Surrogate-model predictions

The Be_Si–Clᵢ complex in 4H-SiC was studied in ML-predicted HSE06 (remark: shallow levels aren't counted), where its ε(0/+1) − Ev equals 0.34 eV. The In_Hf–Va_Hf complex in baddeleyite-type HfO₂ was studied in ML-predicted HSE06, where its binding energy of the complex (isolated defects minus complex) for In_Hf[-1] + Va_Hf[+1] -> (In_Hf–Va_Hf)[0] equals 0.62 eV.